# Output of a DFT surrogate (not simulated directly)

According to ML-r²SCAN+rVV10, cubic Laves phase ZrW2(100)/cubic pyrochlore Ca2Ta2O7(110) (remark: this method failed a lab check) has a work per unit area to separate the interface into two free surfaces of 2.0 J m⁻².
According to ML-r²SCAN+rVV10, cubic RbCl(110)/cubic Xe(111) (remark: this method failed a lab check) has a work per unit area to separate the interface into two free surfaces of 0.1 J m⁻².
At the ML-r²SCAN+rVV10 level, tetragonal CoPt(001)/cubic CaF2(111) (remark: this method failed a lab check) shows a work per unit area to separate the interface into two free surfaces of 0.6 J m⁻².
At the ML-r²SCAN+rVV10 level, body-centered cubic Mo(100)/tetragonal Ga2Te5(121) (remark: this method failed a lab check) shows a work per unit area to separate the interface into two free surfaces of 3.0 J m⁻².
According to ML-r²SCAN+rVV10, cubic MgAu(110)/sulvanite-type Cu3TaTe4(100) (remark: this method failed a lab check) has a work per unit area to separate the interface into two free surfaces of 0.8 J m⁻².
At the ML-r²SCAN+rVV10 level, P63/mmc Ti3SiC2(0001) on Im-3m Nb(100) (remark: this method failed a lab check) shows a work per unit area to separate the interface into two free surfaces of 4.2 J m⁻².
According to ML-r²SCAN+rVV10, cubic PtSn2(110)/orthorhombic ZrGeTe4(010) (remark: this method failed a lab check) has a work per unit area to separate the interface into two free surfaces of 0.4 J m⁻².
At the ML-r²SCAN+rVV10 level, triclinic HfZrO4(110) [baddeleyite (110)]/tetragonal CuGaTe2(110) (remark: this method failed a lab check) shows a work per unit area to separate the interface into two free surfaces of 0.7 J m⁻².
According to ML-r²SCAN+rVV10, orthorhombic Sc2Se3(001)/orthorhombic RuB2(100) (remark: this method failed a lab check) has a work per unit area to separate the interface into two free surfaces of 1.2 J m⁻².
At the ML-r²SCAN+rVV10 level, tetragonal Nd2O2Te(103)/cubic SrSe(100) (remark: this method failed a lab check) shows a work per unit area to separate the interface into two free surfaces of 0.8 J m⁻².
According to ML-r²SCAN+rVV10, hexagonal Nb2GaC(10-10)/tetragonal WO3(001) (remark: this method failed a lab check) has a work per unit area to separate the interface into two free surfaces of 1.2 J m⁻².
According to ML-r²SCAN+rVV10, hexagonal Ti2AlC(0001)/B32 LiGa(111) (remark: this method failed a lab check) has a work per unit area to separate the interface into two free surfaces of 2.4 J m⁻².
According to ML-r²SCAN+rVV10, orthorhombic La2TiO5(001)/hexagonal AlN(0001)B, fit 2 (remark: this method failed a lab check) has a work per unit area to separate the interface into two free surfaces of 2.8 J m⁻².
According to ML-r²SCAN+rVV10, hexagonal AuSn(10-11)/tetragonal BaMoO4(001) (remark: this method failed a lab check) has a work per unit area to separate the interface into two free surfaces of 0.5 J m⁻².
At the ML-r²SCAN+rVV10 level, hexagonal V2AlC(0001)/cubic Mo3Si(111) (remark: this method failed a lab check) shows a work per unit area to separate the interface into two free surfaces of 5.1 J m⁻².
According to ML-r²SCAN+rVV10, F-43m InSb(100) on Fm-3m Na2Te(110) (remark: this method failed a lab check) has a work per unit area to separate the interface into two free surfaces of 0.5 J m⁻².
According to ML-r²SCAN+rVV10, hexagonal Zr(10-11)/rhombohedral GeSb2Te4(0001) (remark: this method failed a lab check) has a work per unit area to separate the interface into two free surfaces of 2.3 J m⁻².
At the ML-r²SCAN+rVV10 level, cubic CdSe(110)/hexagonal InN(11-20) (remark: this method failed a lab check) shows a work per unit area to separate the interface into two free surfaces of 0.9 J m⁻².
At the ML-r²SCAN+rVV10 level, B2 TbZn(111)/hexagonal WS2(0001) (remark: this method failed a lab check) shows a work per unit area to separate the interface into two free surfaces of 1.2 J m⁻².
According to ML-r²SCAN+rVV10, D88 Ti5Si3(10-10)/cubic AlAs(110) (remark: this method failed a lab check) has a work per unit area to separate the interface into two free surfaces of 2.5 J m⁻².
According to ML-r²SCAN+rVV10, monoclinic Nb2O5(100)/hexagonal BaNiO3(11-20) (remark: this method failed a lab check) has a work per unit area to separate the interface into two free surfaces of 1.3 J m⁻².
According to ML-r²SCAN+rVV10, α-W(110)/orthorhombic YCuS2(100) (remark: this method failed a lab check) has a work per unit area to separate the interface into two free surfaces of 1.9 J m⁻².
At the ML-r²SCAN+rVV10 level, orthorhombic perovskite NaMgF3(101)/cubic HfO2(111) (remark: this method failed a lab check) shows a work per unit area to separate the interface into two free surfaces of 1.0 J m⁻².
At the ML-r²SCAN+rVV10 level, P-6m2 LiPd(10-10) on Cmcm InI(010) (remark: this method failed a lab check) shows a work per unit area to separate the interface into two free surfaces of 1.2 J m⁻².
According to ML-r²SCAN+rVV10, post-perovskite CaPtO3(001)/orthorhombic Ag3Sn(100) (remark: this method failed a lab check) has a work per unit area to separate the interface into two free surfaces of 1.6 J m⁻².
At the ML-r²SCAN+rVV10 level, Pm-3n Nb3Ge(110) on Fm-3m Co2FeAl(110) (remark: this method failed a lab check) shows a work per unit area to separate the interface into two free surfaces of 4.4 J m⁻².
At the ML-r²SCAN+rVV10 level, chalcopyrite AgAlTe2(110)/cubic CdTe(100) (remark: this method failed a lab check) shows a work per unit area to separate the interface into two free surfaces of 0.4 J m⁻².
At the ML-r²SCAN+rVV10 level, hexagonal CdS(0001)A/orthorhombic ScSi(010) (remark: this method failed a lab check) shows a work per unit area to separate the interface into two free surfaces of 1.6 J m⁻².
According to ML-r²SCAN+rVV10, face-centered cubic Ag(100)/trigonal La2O2S(01-11) (remark: this method failed a lab check) has a work per unit area to separate the interface into two free surfaces of 0.8 J m⁻².
According to ML-r²SCAN+rVV10, body-centered cubic Na(110)/orthorhombic La2TiO5(001), fit 2 (remark: this method failed a lab check) has a work per unit area to separate the interface into two free surfaces of 0.7 J m⁻².
According to ML-r²SCAN+rVV10, Fm-3m Pt(100) on I4/mmm Ba2ZrO4(001) (remark: this method failed a lab check) has a work per unit area to separate the interface into two free surfaces of 1.4 J m⁻².
According to ML-r²SCAN+rVV10, hexagonal ZnO(0001)A/cubic InP(100) (remark: this method failed a lab check) has a work per unit area to separate the interface into two free surfaces of 2.8 J m⁻².